1. orthorhombic Mn3Tl5 (Cmcm): ML-DFT-r2SCAN stiffness coefficient c44 14.2 GPa
2. cubic Li6Mg3SiGe2 (P-43m): ML-DFT-r2SCAN stiffness coefficient c44 54.2 GPa
3. BaAgZn3 (Cmcm): ML-DFT-r2SCAN stiffness coefficient c44 15.7 GPa
4. monoclinic potassium neodymium tetraphosphate (P2_1): ML-DFT-r2SCAN stiffness coefficient c44 34.1 GPa
5. cubic Ti2Ho (Fd-3m): ML-DFT-r2SCAN stiffness coefficient c44 35.0 GPa
6. TmZr2 (P63/mmc): ML-DFT-r2SCAN stiffness coefficient c44 35.8 GPa
7. triclinic Ba2Mn7O18 (P-1): ML-r2SCAN+U stiffness coefficient c44 52.0 GPa
8. orthorhombic CuNiSbSe2 (Cmc2_1): ML-DFT-r2SCAN stiffness coefficient c44 29.0 GPa
9. Hf3Mg18ZrZn4Pt6 (P4/mmm): ML-DFT-r2SCAN stiffness coefficient c44 58.2 GPa
10. YMg7Ag5 (Imm2): ML-DFT-r2SCAN stiffness coefficient c44 23.6 GPa
11. monoclinic BiSb3Se6 (Cm): ML-r2SCAN+rVV10 stiffness coefficient c44 18.8 GPa
12. orthorhombic Ba2Sr3Eu3Hg2F20 (F222): ML-DFT-r2SCAN stiffness coefficient c44 21.4 GPa